Machine-learning estimates, not calculations

formula  theory  W_sep [J/m2]
Al(100)/MoSi₂(101) junction  surrogate r²SCAN+rVV10  2.5